Formula; Symmetry; Theory; Result
CsLaCdO₃; Cmcm; ML-r2SCAN+rVV10; hole mass 3.02 m_e
CsRb7Co4I16; P1; ML-r2SCAN+U+rVV10; hole mass 8.3 m_e
AgCd2GaS4; Pmn21; ML-HSE06 with spin-orbit coupling where it matters, averaged at 300 K, over all directions; mean hole mass in HSE06 1.20 mₑ
Ba₂ZnTi₆O₆N₆; R3̄; ML-r2SCAN; hole mass 1.64 m_e
NaCuAuF₆; P4₂nm; ML-r2SCAN; hole mass 10.8 m_e
GaI2; Pnna; an ML model of a calculation of effective masses (r2SCAN on HSE06's structure, without spin-orbit coupling); mean hole mass 1.75 mₑ
CsLiCdSe₂; I4̄m2; ML-r2SCAN+rVV10; hole mass 1.10 m_e
YMg₂Mn₂BiO₁₂; Fmmm; ML-r2SCAN; hole mass 2.20 m_e
FrSbF₄; Pmmn; ML-r2SCAN; hole mass 4.9 m_e
LiAlHO; P63/mmc; ML-r2SCAN+U; hole mass 0.79 m_e
C₁₅H₁₅P₃O₃S; P1̄; ML-r2SCAN+rVV10; hole mass 9.2 m_e
Rb₂PbGeBr₆; P2₁/c; ML-r2SCAN+rVV10; hole mass 0.223 m_e
NaSbCl₂F₄; P4₂/m; ML-r2SCAN; hole mass 12.1 m_e
Sr₃La₄Bi₃I₃O₁₅; Ama2; ML-r2SCAN+rVV10; hole mass 1.56 m_e
Na₄NiMn₃(PO₄)₄; Pm; ML-r2SCAN+U; hole mass 7.2 m_e
CaTaMnSnO6; P1; ML-r2SCAN+U; hole mass 5.3 m_e